crystal & space group & functional & incompressibility [GPa] \\
\hline
Sn5Ti20B20Te2N3 & R-3m, No. 166 & ML-PBEsol & 165 \\
Fe12SiO32Bi7 & P1, No. 1 & ML-r²SCAN+U & 99 \\